Estimates, from a fitted model

# ML-estimated forbidden gap [electron volts]; ML-estimated formation enthalpy [eV/atom]; ML-estimated Young's modulus [GPa]; ML-estimated optical dielectric constant
KGeBi0.75B2.25O7 = 3.78, -2.20, 91, 3.3
Bi2Zr1.95Hf0.05O7 = 2.95, -2.56, 149, 5.6
GaKTe2 = 1.65, -0.82, 29.5, 6.5
Zn3Mo2N6 (Imm2) = 1.88, -0.26, 149, 7.4
Cr0.9Mo0.1Cl3 = 1.95, -1.39, 37.2, 4.0
CsGe2P3 = 1.34, -0.32, 49.3, 8
Tl0.06Rb0.94HoS2 = 3.64, -2.09, 71, 4.6
TaBa2N3 = 2.27, -1.28, 84, 5.6
Ga0.015SZn0.985 = 3.63, -1.05, 87, 5.1
Lu2Mo3O12 = 3.71, -2.58, 72, 3.5
Na3TbSi2O7 = 5.73, -3.00, 103, 2.6
Mo2SeCl2 = 1.72, -0.86, 41.3, 6.9
CdZn2Se3 = 2.25, -0.81, 63, 6.0
ZnSn0.02Ge0.98N2 = 3.05, -0.41, 256, 5.1
Y2SeO2 = 3.69, -3.57, 161, 4.9
K3AsSe4 = 2.10, -0.94, 15.5, 4.2
MoW0.6Ni0.4S4 = 1.07, -0.77, 94, 15
Zn0.4Co0.6S = 1.29, -0.65, 89, 9
GaAs0.43P0.57 = 2.03, -0.47, 126, 10
HgRbBr3 = 3.02, -1.19, 22.2, 3.6
orthorhombic TmYO3 (Pnma) = 6.05, -3.93, 202, 3.8
MoBa3S5I2 = 2.17, -1.67, 35.2, 4.8
rhombohedral O0.83Sb0.17 (R-3m) = 3.15, -0.60, 60, 3.2
Sc2Se2.8Mn0.2O9 = 3.78, -2.05, 45.4, 3.3